# ML estimates for materials that may not exist

1. Cs2CuNbS4 [Imm2]: ML-r2SCAN enthalpy of formation -1.26 eV/atom